None of the values below was calculated or measured; each is a machine-learned estimate of what the named method would yield. Some random noise has been added.

The short answer is that the estimated r²SCAN dopant segregation energy (positive if the dopant prefers the semiconductor interior to every interface site) for a single Sn atom replacing Si at the junction of HfZn2 (relaxed from COD 7221109) and Si(100) (remark: an idealized interface) is -0.6 eV.
In this work, the segregation energy per atom (most stable interface position minus a position inside the semiconductor) for an interface between ScSi (CrB type) and Si(111) containing interstitial Mo (remark: an idealized interface) at the estimated r²SCAN level is about -2.0 eV.
Estimated r²SCAN | an extra C atom between lattice sites in the interfacial region of TaC/SiGe(100) (remark: an idealized interface) | interfacial segregation energy (energy at the preferred interface site, taking the semiconductor interior as zero) | -2.83 eV
Entry for an extra Cr atom between lattice sites located at the SiGe(110)/WSi2 (MoSi2 type) boundary (remark: an idealized interface): estimated r²SCAN best-site segregation energy = about -1.5 eV.
For reference, the estimated r²SCAN bulk-to-interface segregation energy for the W_i defect at the TiN/Si(111) interface (remark: an idealized interface) is about -2.4 eV.
